Approximate values: calculated results with some random noise added.

Checked the approximate HSE06 migration energy along [0 0 1] for vacancy-mediated Sc diffusion on the Hf sublattice in HfO₂ (Pca2₁, polar orthorhombic, charge state -5) (remark: The guest and the vacancy have formal charges of one sign, so they may repel, and be kept together only by the definition; The r2SCAN search in 96 sites also met a path whose top is at only about 2.2 eV) and got 2.65 eV.
The approximate HSE06 prediction for the segregation energy from bulk Si₀.₇₅Ge₀.₂₅ of the Si₀.₇₅Ge₀.₂₅/Si(001) heterojunction with Cl incorporated interstitially at the interface (areal density 1.69 × 10¹⁴ cm⁻²) (remark: the alloy is an ordered stand-in) is about -0.01 eV.
Question: For Tl in place of Ge at the interface of GaAs on Ge(001) (1.55×10¹⁴ per cm²), what is the E_seg (from bulk Ge) in approximate r2SCAN? Answer: about -0.64 eV.
Within approximate r2SCAN+rVV10, the interfacial work of separation for BAs (111)B covered by AgScSe₂ (0001) comes to about 0.88 J/m².
Evaluating the lowest calculated energy vs. the NN pair (charge 0, separation 4.81 Å) for the complex formed by Al on the Zr site and F on the O site in baddeleyite (ZrO₂) with approximate r2SCAN gives 0.5 eV.
According to approximate HSE06, the metastable charge-state transition level (3-/4-) under the CBM for the complex formed by P on the Si site and P on the Si site in HfSiO₄ (I4₁/amd) (remark: some electrons of P_Si–P_Si(-4) may be the host's own; P_Si–P_Si(-4) may not be converged) equals about 0.8 eV.
With approximate PBE0, the binding energy Eb (positive means attraction) for Ge_Si[0] + Mg_Si[2-] → (Ge_Si–Mg_Si)[2-] for the complex formed by Ge on the Si site and Mg on the Si site in α-quartz SiO₂ is about -0.19 eV.
The predicted binding energy Eb (positive means attraction) for neutral defects for Al on Si's site next to Al on Si's site in 4H-SiC (P63mc), using approximate HSE06, is 0.12 eV.
According to approximate HSE06 + spin-orbit coupling, the ΔEc (second layer relative to the first layer) for a Ge/Si₀.₄₆₈₇₅Ge₀.₄₀₆₂₅Sn₀.₁₂₅ heterostructure, (001) orientation, at the in-plane lattice constant of Si₀.₂₅Ge₀.₇₅ equals about -0.10 eV.
[approximate r2SCAN+rVV10 with HSE06 band edges] The ΔEc (top layer relative to the bottom layer) for the 2D heterostructure CaI₂/InOBr is about 2.15 eV.
Method: approximate r2SCAN; property: charge-state transition level (2+/+) referenced to the VBM; structure: the complex formed by Sr on the Hf site and Ta on the Hf site in baddeleyite-type HfO₂ (remark: the host may rearrange around Sr_Hf–Ta_Hf(+2); the host may rearrange around Sr_Hf–Ta_Hf(+1)); value: about -0.3 eV.
Applied to Mo0.25W0.75Te2 on MoSTe, approximate r2SCAN+rVV10 with HSE06 band edges gives the ΔEc (top layer relative to the bottom layer) as about -0.74 eV.
